Rough figures, taken from calculations and perturbed at random

Calculations on interstitial Si atoms in charge state +4 in fluorite CaF2 with approximate r2SCAN (remark: 8 of the search's elastic bands or relaxations gave no result, which could hide a lower path; r2SCAN's barrier changed by -0.53 eV from the smaller supercell to the larger, so it may not be converged in the cell's size; Not every hop of the path was converged in the final supercell; The lowest form's or the saddle's largest moves, in the smaller cell and then in HSE06, add up to over 0.8 Å, so HSE06's value is less sure) yield a migration barrier (in all three dimensions) of 2 eV.
With approximate r2SCAN, we obtain for Li migration by the interstitial mechanism in CdTe (F-43m) (zinc-blende, charge +1) an energy barrier for diffusion (excluding formation) (in all three dimensions) of 0.01 eV.